Estimates, from a fitted model

Columns: ML-estimated elastic constant C44 [GPa]; ML-estimated maximum zone-centre phonon frequency [cm⁻¹]; ML-estimated volume per atom [Å³]
Tb2Ti3S9 = 41 400 19.64
NaDy₃Br₄O₆ = 17 720 18.99
potassium sodium ytterbium fluoride (K₂NaYb₂F₉) = 24 520 15.28
palladium carbide (PdC) = 58 1100 11.51
Ce-Ir-Al compound CeIrAl₅ = 73 390 18.43
gallium iron oxide (GaFe₇O₁₂) = 77 690 10.28
Ag3La = 23 140 22.1
AlN₀.₉₉O₀.₀₁ = 120 740 10.37
potassium neodymium oxide (KNdO₂) = 32 430 17.65
Ti-V compound Ti₀.₁₈V₀.₈₂ = 42 290 14.46
Pt0.13Rh0.87 = 160 240 13.94